amorphous MgO₀.₆₁N₀.₂₆ on 4H-SiC; ML-r²SCAN with hybrid band edges (remark: a learned potential made the glass; this method failed a lab check); conduction band offset (Mg₁O₀.₆₁N₀.₂₆ minus 4H-SiC) -1.13 eV
amorphous B₀.₈Ge₀.₂O₁.₀₂N₀.₂₅ on GaN; ML-r²SCAN with hybrid band edges (remark: a learned potential made the glass; this method failed a lab check); conduction band offset (B₀.₈Ge₀.₂O₁.₀₂N₀.₂₅ minus GaN) 3.51 eV
amorphous Ga77Ti23 oxynitride with 44% N; ML-r²SCAN+rVV10 (remark: a learned potential made the glass); mass density (ρ) 4.99 g/cc
Sr₂Al₂O₅ (space group Ima2), substitutional F impurity at the O site (FO); ML-HSE06 hybrid DFT (remark: further charges may be stable); (0/−1) thermodynamic transition level above the valence band edge 4.43 eV